Formula	Functional	Remark	n-SBH [eV]
P-3m1 Ta2C(0001) on I-42d CuInTe2(110)	ML-r2SCAN+rVV10 with HSE06 band edges	this method failed a lab check	0.1
Pm-3m TiRu(110) on P3121 Te(10-10)	ML-r2SCAN+rVV10 with HSE06 band edges	this method failed a lab check	0.3
Fm-3m VN(100) on Pmn21 Cu3AsS4(010)	ML-r2SCAN+rVV10 with HSE06 band edges	this method failed a lab check	0.3
Ta (110) contact to GdInO3 (10-10)	ML-r2SCAN+rVV10 with HSE06 band edges	this method failed a lab check; 4f levels left out	0.2
Fm-3m Al(111) on I-42d AgAlSe2(101)	ML-r2SCAN+rVV10 with HSE06 band edges	this method failed a lab check	0.8
PdSi (011) contact to rhombohedral GeTe (11-20)	ML-r2SCAN+rVV10 with HSE06 band edges	this method failed a lab check	0.6
Pt (111) contact to La2Zr2O7 (110)	ML-r2SCAN+rVV10 with HSE06 band edges	this method failed a lab check	2.8
In (001) contact to Mg2Si (110)	ML-r2SCAN+rVV10 with HSE06 band edges	this method failed a lab check	0.1